Within an ML model of the study of adsorption in HSE06+D4 (starting from r²SCAN+rVV10's structures), the (001) surface of Y2CoSi2 (yttrium cobalt silicide) (C2/m) is found to have an energy change on sulfur adsorption using the HSE06 hybrid functional with Grimme's D4 dispersion of -2.87 eV.

Within ML-r2SCAN meta-GGA, the (201) surface of Rb4BInSb2Te2 (C2) is found to have an E_vac − E_VBM of 3.52 eV.

PbTaO2N (P31) was studied in ML-r2SCAN meta-GGA, where its r2SCAN high-frequency relative permittivity equals 7.04.

Within ML-r2SCAN meta-GGA, Mo3NiB3 (molybdenum nickel boride) (Cmcm) is found to have a bulk resistivity at room temperature of 24.2 uOhm cm.

the GaAs1−xSbx (x = 0.3125)–In0.0625Al0.5625Ga0.375As0.4375Sb0.5625 heterointerface grown on InP(001) was studied in ML-HSE06 + spin-orbit coupling (remark: this method failed a lab check), where its Ec(In0.0625Al0.5625Ga0.375As0.4375Sb0.5625) - Ec(GaAs0.6875Sb0.3125) equals 0.68 eV.

Within ML-r²SCAN+rVV10, monolayer BiOBr on Nb2CS2 is found to have an unrelaxed W_sep of 0.25 J/m2.

Within ML-r²SCAN+rVV10, a strontium zinc oxide (001)/AlGa3N4(010) [wurtzite (11-20)] junction (remark: this method failed a lab check) is found to have an ideal work of separation of 2.30 J/m2.

Sn-Si-Zn-O glass (cation ratio Sn:Si:Zn = 89:6:5) was studied in ML-r2SCAN meta-GGA (remark: a learned potential made the glass), where its low-frequency dielectric constant equals 14.1.

Within ML-HSE06 hybrid DFT, Au_{Cd} in MgCd3O4 (magnesium cadmium oxide) (P-43m) (remark: further charges may be stable) is found to have a charge-state transition level (0/+) referenced to the VBM of 0.78 eV.

Within an ML model of the study of adsorption in HSE06+D4 (starting from r²SCAN's structures), the (210) surface of Ag2GaSn3 intermetallic (Pcca) is found to have a HSE06-D4 adsorption energy of CO of -0.34 eV.

Within ML-r2SCAN meta-GGA, AmZnPO (R-3m) is found to have a plasma energy of 1.24 eV.

Ag3Sn on ZnO(0001) was studied in ML-r²SCAN with HSE06 band edges (remark: this method failed a lab check), where its electron Schottky barrier equals -0.22 eV.

Within ML-HSE06 hybrid DFT, PtSeS (Pca21) is found to have an estimated bandgap of 1.22 eV.

Within ML-r²SCAN+rVV10, rhodium(111)/single-layer hafnium disulfide is found to have an unrelaxed W_sep of 1.64 J/m2.

MgGa3SiP5 (C222) was studied in ML-r²SCAN+rVV10, where its estimated bandgap equals 1.62 eV.

Within ML-r²SCAN with HSE06 band edges, Va_{Re} in K5ReO6 (potassium rhenium oxide) (C2/m) (in the growth that favours it most) (remark: further charges may be stable) is found to have a formation energy with the Fermi level at midgap of 4.68 eV.

Within ML-r²SCAN+rVV10 with HSE06 band edges, the tantalum dioxide (100)/barium molybdate (001) contact (remark: this method failed a lab check) is found to have an electron Schottky barrier of 0.71 eV.

Within ML-evGW0, InGeTe3 (P-31m) is found to have an estimated bandgap of 1.09 eV.

Within ML-r2SCAN meta-GGA, Zr2Sn2In intermetallic (Cmmm) is found to have an enthalpy of formation of -0.40 eV atom⁻¹.

Within ML-r²SCAN+rVV10, a Ba2BiSbO6(01-12)/barium orthoplumbate (101) junction, coincidence cell 2 (remark: this method failed a lab check) is found to have an ideal work of separation of 1.39 J/m2.

Sr2GdMoO6 (strontium gadolinium molybdenum oxide) (I4/mmm) was studied in ML-r²SCAN+U, where its mh* equals 3.8 m₀.

Within ML-HSE06, on the structure from r²SCAN+U, CuNi6HgO8 (copper nickel mercury oxide) (C2/m) is found to have a high-frequency dielectric constant ε∞ of 5.52.

Within ML-r²SCAN+rVV10, CsCu2TaSe4 (cesium copper tantalum selenide) (Ama2) is found to have an effective mass of electrons of 2.00 m₀.

a PaAs(100)/gallium antimonide (110) junction was studied in ML-r²SCAN+rVV10 (remark: this method failed a lab check), where its ideal work of separation equals 1.14 J/m2.

Within ML-r2SCAN meta-GGA, Nb2MoRe5N12 (Cm) is found to have a bulk modulus B0 of 249 GPa.

Within ML-r²SCAN+U, KCrF4 (P-3m1) is found to have a bulk modulus B0 of 44.2 GPa.

VTeS2 (P2/m) was studied in ML-HSE06 hybrid DFT, where its estimated bandgap equals 0.00 eV.

Within ML-r²SCAN+D3, amorphous Ga7Sb3Se72S18 (remark: a learned potential made the glass) is found to have a formation energy per atom (ΔEf) of -0.02 eV atom⁻¹.

GeAlON glass (19.6 at.% Ge, 18.1 at.% Al, 54.2 at.% O and 8.1 at.% N) was studied in ML-HSE06 hybrid DFT (remark: a learned potential made the glass), where its estimated energy gap including band tails equals 4.04 eV.

The (11-23) surface of NaGeN (P63mc) (from the bulk band edges) was studied in ML-HSE06 hybrid DFT, where its E_vac − E_VBM equals 3.72 eV.

monolayer MoSSe (Se side down) on HfSiS was studied in ML-r²SCAN+rVV10, where its unrelaxed W_sep equals 0.30 J/m2.

Within ML-r2SCAN meta-GGA, the (111) surface of ZrMnPt6 intermetallic (P4/mmm) is found to have an electron work function of 4.69 eV.